Within ML-DFT (r2SCAN), Mn2Fe3Co7Ga2 (space group R3m, #160) is found to have a shear modulus of 111 GPa.
Within ML-HSE06 + SOC, the Al0.4375Ga0.5625As/In0.125Ga0.875P heterojunction, strained to GaP (001) (remark: this method failed a lab check) is found to have a conduction band offset of In0.125Ga0.875P with respect to Al0.4375Ga0.5625As of 0.15 eV.
The point defect Sb_Te in FeTe2 (space group Pnnm, #58) (at the chemical potential limit most favorable to the defect) was studied in ML-r2SCAN with HSE06 band edges (remark: further charges may be stable), where its defect formation energy at mid-gap equals 0.38 eV.
VSe5 (space group C2221, #20) was studied in ML-r2SCAN+rVV10, where its effective mass of holes equals 2.62 m_e.
the hexagonal V2AlC (10-10)/C-type Dy2O3 (110) interface, fit 2 was studied in ML-r2SCAN+rVV10 with HSE06 band edges (remark: this method failed a lab check; 4f levels left out), where its electron injection barrier equals 1.54 eV.
Within ML-r2SCAN+rVV10, the monolayer WSi2N4/Au (111) interface is found to have a work per unit area to rigidly separate the interface of 0.49 J m⁻².
Within ML-DFT (r2SCAN), amorphous Ga27.8Sr15.2Y1.8O46.4N8.8 (remark: a learned potential made the glass) is found to have an energy of formation per atom of -2.30 eV per atom.
Within ML-DFT (r2SCAN), Pt7In (space group I4/mmm, #139) is found to have a shear modulus of 58 GPa.
SrSnAl (space group P4/nmm) was studied in ML-DFT (r2SCAN), where its shear modulus equals 20.4 GPa.
Within ML-r2SCAN+rVV10 with HSE06 band edges, the Fe2P-type Pd2Si (10-10)/monoclinic Cu2SiSe3 (010) interface (remark: this method failed a lab check) is found to have an electron injection barrier of 0.79 eV.
Within ML-DFT (r2SCAN), AlGaSb2 (space group P-4m2) is found to have a shear modulus of 32.7 GPa.
Within ML-r2SCAN+rVV10, Fm-3m DyH2(111) on Cmcm DyCl3(010) (remark: this method failed a lab check) is found to have an ideal work of separation of 0.39 J m⁻².